Estimates, from a fitted model

Each compound, then its ML-estimated E_g [eV]
Cs$_{3}$InO$_{4}$ 2.97
O$_{1.92}$PbS$_{0.08}$ 2.06
Cs$_{6}$Zr$_{2}$O$_{7}$ 4.31
In$_{0.4}$Ga$_{0.65}$As$_{0.6}$P$_{0.35}$ 1.39
Sr$_{3}$P$_{2}$O$_{7}$ 5.76
Sr$_{0.91}$Sn$_{0.09}$Te (space group #225) 2.74
NaTaTe$_{3}$ 0.29
PtSe 0.76
ScAgZrSe$_{0.25}$S$_{3.75}$ 1.55
Cs$_{0.9}$K$_{0.1}$EuBr$_{3}$ 2.88
Si$_{0.17}$Ge$_{0.83}$ 0.89
ReSeO 1.02
AlCuSe$_{4}$Si 2.75
K$_{2}$As$_{4}$W$_{3}$O$_{20}$ 3.44
SrGa$_{2}$Ge$_{3}$S$_{7}$ 2.37
Be$_{2}$Si$_{0.95}$Ge$_{0.05}$O$_{4}$ 8.16